* a-(SnO2)0.547(Al2O3)0.163(SiO2)0.291: ML-r²SCAN with HSE06's shift (remark: a learned potential made the glass; this method failed a lab check) predicted Tauc-plot optical bandgap 3.35 eV
* a-(TeO2)0.62(SrO)0.38: ML-r²SCAN with HSE06's shift (remark: a learned potential made the glass; this method failed a lab check) predicted Tauc-plot optical bandgap 3.81 eV